Estimated by a model fitted to DFT

| Formula | Functional | Work of separation W_sep [J m-2] |
|---|---|---|
| I4/m Ti5Se4(100) on Im-3m Mo(110) | ML-estimated r2SCAN+rVV10 | 2.06 |
| rhombohedral InF3(10-14)/rhombohedral TiNb3O6(10-11) | ML-estimated r2SCAN+rVV10 | 1.79 |